Machine-learning estimates for possibly hypothetical materials.

lead(111)/fluorite-type barium fluoride (111) by ML-r2SCAN+rVV10 (remark: this method failed a lab check) => interfacial cleavage energy 0.29 J/m2
osmium(0001)/MnP-type palladium monosilicide (111) by ML-r2SCAN+rVV10 (remark: this method failed a lab check) => interfacial cleavage energy 3.84 J/m2
copper(111)/Sr-terminated cubic perovskite-type SrVO<sub>3</sub>(001) by ML-r2SCAN+rVV10 (remark: this method failed a lab check) => interfacial cleavage energy 1.05 J/m2
bismuth(0001)/orthorhombic perovskite-type yttrium orthoaluminate (001) by ML-r2SCAN+rVV10 (remark: this method failed a lab check) => interfacial cleavage energy 0.40 J/m2
bismuth(0001)/lithium niobate-type lithium tantalate (10−10) by ML-r2SCAN+rVV10 (remark: this method failed a lab check) => interfacial cleavage energy 0.30 J/m2
copper(111)/zircon-type yttrium phosphate (100) by ML-r2SCAN+rVV10 (remark: this method failed a lab check) => interfacial cleavage energy 0.73 J/m2
TiAl(101) on La2SiO5(100) (X1 oxyorthosilicate structure) by ML-r2SCAN+rVV10 (remark: this method failed a lab check) => interfacial cleavage energy 1.28 J/m2
Cu<sub>3</sub>Au(111)/Al-terminated 312 MAX-type titanium aluminum carbide 312 (0001) by ML-r2SCAN+rVV10 (remark: this method failed a lab check) => interfacial cleavage energy 3.10 J/m2
AgMg(110) on Ni2Si(210) (Co2Si structure) by ML-r2SCAN+rVV10 (remark: this method failed a lab check) => interfacial cleavage energy 2.58 J/m2
gold(001)/Ga-terminated 211 MAX-type Ti<sub>2</sub>GaC(0001) by ML-r2SCAN+rVV10 (remark: this method failed a lab check) => interfacial cleavage energy 2.76 J/m2
Y(0001) on IrO2(100) (rutile structure) by ML-r2SCAN+rVV10 (remark: this method failed a lab check) => interfacial cleavage energy 5.85 J/m2
nickel(001)/anti-CdI2-type tantalum hemicarbide (01−12) by ML-r2SCAN+rVV10 (remark: this method failed a lab check) => interfacial cleavage energy 4.39 J/m2
sodium(110)/titanium dioxide (101) (rutile type) by ML-r2SCAN+rVV10 (remark: this method failed a lab check) => interfacial cleavage energy 1.19 J/m2
antimony(0001)/lithiophosphate-type lithium phosphate (110) by ML-r2SCAN+rVV10 (remark: this method failed a lab check) => interfacial cleavage energy 0.21 J/m2
gold(001)/molybdenum disilicide-type tungsten disilicide (101) by ML-r2SCAN+rVV10 (remark: this method failed a lab check) => interfacial cleavage energy 2.84 J/m2
tin(100)/Ti-terminated 211 MAX-type Ti<sub>2</sub>GaC(0001) by ML-r2SCAN+rVV10 (remark: this method failed a lab check) => interfacial cleavage energy 3.39 J/m2